CdBaF₄ in Cmc2₁, orthorhombic, (110) surface plane, from the bulk band edges by ML-HSE06 -> electron affinity χ 1.64 eV
Lu₂BaSi₂O₈ in C2/c, monoclinic, (111̄) surface plane, from the bulk band edges by ML-r2SCAN -> electron affinity χ 1.22 eV
Al₂Cd₃O₆ in I4/mmm, tetragonal, (103) surface plane, from the bulk band edges by ML-r2SCAN -> electron affinity χ 4.26 eV
MgGdO₅P in P2₁/c, monoclinic, (110) surface plane, from the bulk band edges by ML-r2SCAN -> electron affinity χ 2.12 eV
gallium vanadate (GaVO₄) in I4₁/amd, tetragonal, (101) surface plane, from the bulk band edges by ML-r2SCAN -> electron affinity χ 4.64 eV
potassium nickel trichloride (KNiCl₃) in P6₃/mmc, hexagonal, (101̄2) surface plane, from the bulk band edges by ML-HSE06 -> electron affinity χ 3.36 eV
Sn₄CaSe₆ in P1, triclinic, (232) surface plane, from the bulk band edges by ML-r²SCAN+rVV10 -> electron affinity χ 4.19 eV
GeSeS in P4̄, tetragonal, (211) surface plane, from the bulk band edges by ML-r²SCAN+rVV10 -> electron affinity χ 4.42 eV
CdCuAgSiS₄ in I4̄, tetragonal, (001) surface plane, from the bulk band edges by ML-HSE06 -> electron affinity χ 3.48 eV
InNaSe₂ in P3̄m1, trigonal, (101̄2) surface plane, from the bulk band edges by ML-r2SCAN -> electron affinity χ 4.30 eV
Ba2CaO3 in P-3m1, (0001) surface, from the bulk band edges by ML-HSE06 -> electron affinity χ -0.08 eV
HgCd₂Mg₆Te₅O₄ in R3̄m, rhombohedral, (101̄1) surface plane, from the bulk band edges by ML-r²SCAN+rVV10 -> electron affinity χ 4.29 eV
FeYBaTe₃ in Cmcm, orthorhombic, (011) surface plane, from the bulk band edges by ML-HSE06 -> electron affinity χ 4.03 eV
LaSrBSe₄ in P2₁/m, monoclinic, (111̄) surface plane, from the bulk band edges by ML-r2SCAN -> electron affinity χ 2.66 eV
neodymium carbodiimide (Nd₂(CN₂)₃) in C2/m, monoclinic, (100) surface plane, from the bulk band edges by ML-HSE06 (remark: 4f levels left out) -> electron affinity χ 2.57 eV
NaRbO in C2/m, monoclinic, (110) surface plane, from the bulk band edges by ML-r2SCAN -> electron affinity χ 0.05 eV
Zn3Cd2Si5AsP9 in Pc, (001) surface, from the bulk band edges by ML-r2SCAN -> electron affinity χ 3.71 eV
Zn₂HGaO₅ in P6₃/mmc, hexagonal, (112̄0) surface plane, from the bulk band edges by ML-r2SCAN -> electron affinity χ 4.31 eV
Cs₂LiCoC₆N₆ in P2₁/c, monoclinic, (001) surface plane, from the bulk band edges by ML-HSE06 -> electron affinity χ 1.32 eV
LaH₂P₆ in Cmc2₁, orthorhombic, (110) surface plane, from the bulk band edges by ML-r2SCAN -> electron affinity χ 3.67 eV
orthorhombic perovskite yttrium indium oxide, (001) surface plane, from the bulk band edges by ML-HSE06 -> electron affinity χ 2.12 eV
potassium fluorohafnate (K₂HfF₆) in P3̄m1, trigonal, (011̄1) surface plane, from the bulk band edges by ML-HSE06 -> electron affinity χ 0.90 eV
MgWO₄·H₂O in P2₁/c, monoclinic, (100) surface plane, from the bulk band edges by ML-r2SCAN -> electron affinity χ 2.81 eV
BaTeO4 in P2/c, (001) surface, from the bulk band edges by ML-HSE06 -> electron affinity χ 2.29 eV